formula & space group & system & functional & result \\
\hline
Hf3TiSb2As2 & P3m1 & - & ML-r2SCAN & bulk modulus B_0 118 GPa \\
monoclinic HfTa2O7 & P21/c & single Hf ↔ Ta site swap, charge: 0 & ML-r2SCAN & E_f (close antisite pair) 0.63 eV \\